Estimates for ideal, clean interfaces

{"compound": "Ti(0001)/ZrO2(111) (baddeleyite structure) interface", "method": "ML-estimated r2SCAN+rVV10", "remark": "this method failed a lab check: a work of adhesion's change between two substrates", "separation work [J/m^2]": 2.8}
{"compound": "GdNbO4(010) (C2/c) on top of MgGeAs2(100) (I-42d)", "method": "ML-estimated r2SCAN+rVV10", "ideal work of separation (W_sep) [J/m^2]": 0.6}
{"compound": "Fm-3m LaH2(111) on Fm-3m Pb(111)", "method": "ML-estimated r2SCAN+rVV10", "ideal work of separation (W_sep) [J/m^2]": 1.1}
{"compound": "Pd(111) (Fm-3m) on top of Hf(0001) (P63/mmc)", "method": "ML-estimated r2SCAN+rVV10", "ideal work of separation (W_sep) [J/m^2]": 5.5}
{"compound": "TiN(001)/Mo2B(101) (CuAl2 structure) interface", "method": "ML-estimated r2SCAN+rVV10", "remark": "this method has passed no lab check, and failed one on pairs that react", "separation work [J/m^2]": 2.6}
{"compound": "TiC(100) (Fm-3m) on top of SrMg2As2(10-11) (P-3m1)", "method": "ML-estimated r2SCAN+rVV10", "remark": "this method failed a lab check: work of separation", "ideal work of separation (W_sep) [J/m^2]": 0.7}
{"compound": "TaN(10-10) (P-62m) on top of LiZnP(110) (F-43m)", "method": "ML-estimated r2SCAN+rVV10", "remark": "this method failed a lab check: work of separation", "ideal work of separation (W_sep) [J/m^2]": 1.9}
{"compound": "Pa-3 PdSb2(111) on P6/mmm LaZn5(0001)", "method": "ML-estimated r2SCAN+rVV10", "ideal work of separation (W_sep) [J/m^2]": 2.3}
{"compound": "CuAlS2(110) (I-42d) on top of Lu2O3(110) (Ia-3)", "method": "ML-estimated r2SCAN+rVV10", "ideal work of separation (W_sep) [J/m^2]": 1.8}
{"compound": "NbIr(101) (P4/mmm) on top of VTc(110) (Pm-3m)", "method": "ML-estimated r2SCAN+rVV10", "ideal work of separation (W_sep) [J/m^2]": 5.4}
{"compound": "ErSb(100) (Fm-3m) on top of Ni3P(110) (I-4)", "method": "ML-estimated r2SCAN+rVV10", "ideal work of separation (W_sep) [J/m^2]": 1.9}
{"compound": "Rh(111)/CoSi2(110) (fluorite structure) interface", "method": "ML-estimated r2SCAN+rVV10", "remark": "this method has passed no lab check, and failed one on pairs that react", "separation work [J/m^2]": 4.6}
{"compound": "Pm-3m ScPt3(100) on Pm-3m ThTe(111)", "method": "ML-estimated r2SCAN+rVV10", "ideal work of separation (W_sep) [J/m^2]": 3.9}
{"compound": "Pnma SrNbO3(100) on Fm-3m LiF(100)", "method": "ML-estimated r2SCAN+rVV10", "remark": "this method failed a lab check: work of separation", "ideal work of separation (W_sep) [J/m^2]": 0.6}
{"compound": "ZrSe2(0001) (P-3m1) on top of Ag2MoO4(111) (Fd-3m)", "method": "ML-estimated r2SCAN+rVV10", "ideal work of separation (W_sep) [J/m^2]": 0.5}
{"compound": "Pm-3m HoMg(100) on P4/nmm WO3(001)", "method": "ML-estimated r2SCAN+rVV10", "remark": "this method failed a lab check: work of separation", "ideal work of separation (W_sep) [J/m^2]": 4.5}